Estimates for ideal, clean interfaces

## Au(001) on Al2O3(100) (β-gallia structure)
surrogate r2SCAN+rVV10 results
remark: this method failed a lab check: a work of adhesion's change between two substrates
work of separation: 0.5 J/m²

## Fm3̄m Au(100)/R3̄m RbDyO₂(0001) junction
surrogate r2SCAN+rVV10 results
remark: this method failed a lab check: work of separation
work of separation: 0.5 J/m²

## Pnma Cd2GeAs4(001) on Pna21 CdP2(100)
surrogate r2SCAN+rVV10 results
work of separation: 0.5 J/m²

## Pm3̄n V₃Si(111)/P6₃/mmc AuSn(0001) junction
surrogate r2SCAN+rVV10 results
work of separation: 3.3 J/m²

## Cmcm NbB(010)/Cmcm TlI(001) junction
surrogate r2SCAN+rVV10 results
remark: this method failed a lab check: work of separation
work of separation: 1.4 J/m²

## Ce(111) on O-ended PtCoO2(01−11) (delafossite structure)
surrogate r2SCAN+rVV10 results
remark: this method has passed no lab check, and failed one on pairs that react
work of separation: 4.1 J/m²

## P6̄2m TaN(101̄0)/Fd3̄m ZnRh₂O₄(111) junction
surrogate r2SCAN+rVV10 results
remark: this method failed a lab check: work of separation
work of separation: 4.2 J/m²

## C2/m Nb₆C₅(111̄)/Cmmm Ta₅B₆(010) junction
surrogate r2SCAN+rVV10 results
work of separation: 4 J/m²

## P6₂22 NbSi₂(101̄0)/P6₃/mmc Mg(0001) junction
surrogate r2SCAN+rVV10 results
work of separation: 1.9 J/m²

## Pmmn Cu3Al(021) on R-3m Pt3Te4(0001)
surrogate r2SCAN+rVV10 results
work of separation: 1.1 J/m²

## Ti(0001)/tetragonal zirconia-type HfO₂(101) interface
surrogate r2SCAN+rVV10 results
remark: this method failed a lab check: a work of adhesion's change between two substrates
work of separation: 2.7 J/m²

## Pm3̄m ScAl₃(100)/Pnma IrSi(101) junction
surrogate r2SCAN+rVV10 results
work of separation: 3.1 J/m²

## Fdd2 Au₂O₃(010)/P3₂21 SiO₂(101̄0) junction
surrogate r2SCAN+rVV10 results
work of separation: 2.7 J/m²

## P4/nmm HfSiS(001) on Fm-3m HfN(100)
surrogate r2SCAN+rVV10 results
work of separation: 1.4 J/m²

## Pmmn RuB₂(110)/P2₁/m Bi₂In₄S₉(001) junction
surrogate r2SCAN+rVV10 results
remark: this method failed a lab check: work of separation
work of separation: 1.7 J/m²

## P6̄m2 TaN(112̄0)/P6₃/mcm Hf₅Si₃(0001) junction
surrogate r2SCAN+rVV10 results
work of separation: 3.9 J/m²

## P6₃/mmc Ti₂AlN(0001)/Fm3̄m Pt(100) junction
surrogate r2SCAN+rVV10 results
work of separation: 6.6 J/m²

## Pm-3m YAg(111) on R-3 BiI3(0001)
surrogate r2SCAN+rVV10 results
remark: this method failed a lab check: work of separation
work of separation: 1.3 J/m²

## Ta(110)/ZnGa₂O₄(001) interface
surrogate r2SCAN+rVV10 results
remark: this method failed a lab check: a work of adhesion's change between two substrates
work of separation: 2.1 J/m²

## P6₃/mmc BaAgP(0001)/P3̄m1 Pr₂O₃(0001) junction
surrogate r2SCAN+rVV10 results
work of separation: 0.4 J/m²

## Pm3̄m TiRe(100)/P4/mmm SrNb₄O₆(001) junction
surrogate r2SCAN+rVV10 results
work of separation: 2.1 J/m²

## Fd-3m Pd13Te3(111) on P42/mnm FeGa3(111)
surrogate r2SCAN+rVV10 results
remark: this method failed a lab check: work of separation
work of separation: 3.6 J/m²

## P3̄m1 Ta₂C(0001)/P4̄2₁c Pd₄S(100) junction
surrogate r2SCAN+rVV10 results
work of separation: 5 J/m²

## Pm3̄m LiTl(110)/P4/nmm SrHCl(001) junction
surrogate r2SCAN+rVV10 results
remark: this method failed a lab check: work of separation
work of separation: 0.3 J/m²

## Fm-3m YPo(100) on Fm-3m PaN(100)
surrogate r2SCAN+rVV10 results
work of separation: 1.1 J/m²

## Cmcm ZrGe₂(021)/I4/mmm TaNi₂(110) junction
surrogate r2SCAN+rVV10 results
work of separation: 3.2 J/m²

## Im3̄m Li(111)/P6₃/mmc Hf₃Al₃C₅(0001) junction
surrogate r2SCAN+rVV10 results
work of separation: 1.7 J/m²

## P6/mmm LaCu₂(101̄1)/P6₃/mmc Ti₃AlC₂(0001) junction
surrogate r2SCAN+rVV10 results
work of separation: 3 J/m²

## Pa3̄ PdAs₂(111)/P6₃/mmc Na₃P(0001) junction
surrogate r2SCAN+rVV10 results
remark: this method failed a lab check: work of separation
work of separation: 1.3 J/m²

## Pa3̄ FeS₂(100)/C222₁ Y₃TaO₇(010) junction
surrogate r2SCAN+rVV10 results
work of separation: 1 J/m²

## P6₃/mmc Cr₂AlC(101̄0)/P6₃mc ZnS(101̄0) junction
surrogate r2SCAN+rVV10 results
remark: this method failed a lab check: work of separation
work of separation: 1.1 J/m²

## I-42d MgSiAs2(110) on I-42d AgInS2(110)
surrogate r2SCAN+rVV10 results
work of separation: 0.8 J/m²